Learned estimates of DFT results for possibly hypothetical materials (not simulated directly):

Re(0001)/ZnSnAs2(110) interface by ML-r²SCAN+rVV10 (remark: this method failed a lab check) -> interface separation energy 2.51 J/m2
crystalline AgIr on amorphous SiO2 by ML-r²SCAN (remark: a learned potential made the glass; this method failed a lab check) -> eWF 4.33 eV
amorphous Te–S (59 at.% Te and 41 at.% S) by ML-r²SCAN+D3 (remark: a learned potential made the glass) -> predicted bandgap without tail states 1.03 eV
monoclinic Rb4PtO4 [C2/m, #12] by ML-r²SCAN -> shear modulus of elasticity 13.1 GPa